Values estimated by a neural network for possibly hypothetical materials (not first-principles results):

crystal; theory; remark; work of separation [J/m²]
Al(111) on Al-ended Nb2AlC(0001) (211 MAX structure); ML-r²SCAN+rVV10; this method failed a lab check; 2.48
Nb(110) on top of Li2SiO3(100); ML-r²SCAN+rVV10; this method failed a lab check; 0.74
Pt3Sn(111) on top of BeAl2O4(100); ML-r²SCAN+rVV10; this method failed a lab check; 1.66
Be(0001) on top of Sr-terminated SrVO3(001); ML-r²SCAN+rVV10; this method failed a lab check; 1.07
Co(0001) on MoSi2(101) (molybdenum disilicide structure); ML-r²SCAN+rVV10; this method failed a lab check; 4.09
Os(0001) on top of TiAl-terminated Ti3AlC(111); ML-r²SCAN+rVV10; this method failed a lab check; 5.94
CuZn(110) on TiAl-ended Ti3AlN(111) (antiperovskite structure); ML-r²SCAN+rVV10; this method failed a lab check; 3.73
Sc(0001) on top of HfC(110); ML-r²SCAN+rVV10; this method failed a lab check; 4.79
Co(0001) on top of V-terminated SrVO3(001); ML-r²SCAN+rVV10; this method failed a lab check; 1.90
CuPd(110) on top of O-terminated PdCoO2(0001); ML-r²SCAN+rVV10; this method failed a lab check; 2.74
TiN(001) on top of Sn-terminated SrSnO3(010); ML-r²SCAN+rVV10; this method failed a lab check; 2.52
Bi(0001) on top of YF3(001); ML-r²SCAN+rVV10; this method failed a lab check; 0.30
Al3Sc(111) on top of BaO-terminated BaZrO3(001); ML-r²SCAN+rVV10; this method failed a lab check; 0.85
Ti(0001) on N-ended Ta2N(11−21) (ε-Fe2N structure); ML-r²SCAN+rVV10; this method failed a lab check; 4.81
Au(111) on top of RuB2(110); ML-r²SCAN+rVV10; this method failed a lab check; 2.66
Pt3Sn(111) on top of Mg-terminated KMgF3(001); ML-r²SCAN+rVV10; this method failed a lab check; 0.54